Estimates, from a fitted model

For each compound: ML-estimated electronic permittivity; ML-estimated band gap energy [electron volts]; ML-estimated formation enthalpy [eV per atom]; ML-estimated bulk modulus [GPa]
BaSi4O9 2.72, 7.1, -3.21, 124
zinc hydride 4.06, 4.6, 0.04, 23.2
Sc10Se9S6 7.8, 1.7, -2.02, 59
SrSm2Fe2O7 5.0, 2.1, -2.90, 159
tetragonal PbZr0.8Ge0.2O3 (P4mm) 5.3, 3.7, -2.50, 106
cubic SrTi4Ni3O12 (Im-3) 5.7, 2.2, -2.70, 203
CoAsTe 23.6, 0.36, -0.31, 120
Al0.41In0.0297Sn0.0003Co0.56N 8.9, 1.3, -0.61, 189